Estimates, from a fitted model

For each compound: ML-estimated elastic constant C13 [GPa]; ML-estimated thermal conductivity [W/mK]; ML-estimated formation enthalpy [eV atom⁻¹]; ML-estimated bulk modulus [GPa]
Mn₀.₉₈Mg₀.₀₁Ca₀.₀₁C₀.₉₇Ti₀.₀₃O₃ (R3̄c, no. 167) is 74 4.23 -1.87 111
Cd₂Eu is 31.7 18.7 -0.37 38.0
Zr5Ni3 is 95 7.0 -0.40 116
CoLiI₄ is 9.3 0.88 -0.64 14.6
PdZnS₅Sb₂ is 20.8 1.43 -0.46 34.3
KB(CO)4 is 13.9 3.21 -1.15 24.9
KZrS₂ is 29.3 13.6 -1.84 61
Pt₃Ce (P6₃/mmc, no. 194) is 135 4.12 -0.93 169
CuBrF is 13.7 2.55 -1.09 22.7